{"formula": "ordered CdSn0.5Si0.5P2", "sg": "I-4, tetragonal", "case": "Al-on-Sn substitution (AlSn)", "xc": "ML-r2SCAN with HSE06 band edges", "remark": "further charges may be stable", "transition level above valence band (0/-1) [eV]": 0.03}
{"formula": "La2MgZnTe5", "sg": "Cmc21", "case": "Co on Zn's site", "xc": "ML-r2SCAN+rVV10 with HSE06 band edges", "remark": "further charges may be stable", "transition level above valence band (0/-1) [eV]": 0.97}
{"formula": "BaPdTeO6", "sg": "P312", "case": "N on O's site", "xc": "ML-DD-RSH-CAM", "remark": "further charges may be stable", "transition level above valence band (0/-1) [eV]": 3.60}
{"formula": "O4SiSr2", "sg": "P21/c, monoclinic", "case": "Li-on-Sr substitution (LiSr)", "xc": "ML-r2SCAN with HSE06 band edges", "remark": "further charges may be stable", "transition level above valence band (0/-1) [eV]": 1.41}